Approximate values from a learned model for materials that may not exist.

Task: estimate the ML-r²SCAN shifted to the HSE06 gap result for MgPdSeO6 in P312.
Answer: theoretical maximum power conversion efficiency of a 0.5 μm thick solar cell from direct absorption 0.9 %

Q: What does ML-r²SCAN give for Ag3AuSc in Cm, No. 8?
A: The ε″ (interband, 1 eV) is 25.6.

Q: What does ML-r²SCAN+rVV10 give for Fm-3m KF(100) on Fd-3m Si(100), fit 2?
A: The shortest interatomic distance across the interface is 1.72 Å.

Q: What does ML-r²SCAN+rVV10 give for RhAlBi in F-43m?
A: The total magnetic moment per atom is 0.000 μB/atom.

Task: estimate the ML-r²SCAN result for Ge3HfRu4 in Pmmm, No. 47.
Answer: hyperbolic window width 0.000 eV

Task: estimate the ML-r²SCAN result for CaMg4Cu2 in P42/mnm.
Answer: smallest intraband plasma frequency 4.95 eV

Q: What does ML-r²SCAN+rVV10 shifted to the HSE06 gap give for CaSe in P4_2/mnm, No. 136?
A: The RI at 589 nm (along c) is 2.23.

Task: estimate the ML-r²SCAN+rVV10 result for melt-quenched amorphous Bi19.6B16.4La4O60 (remark: a learned potential made the glass).
Answer: average bond distance 2.110 Å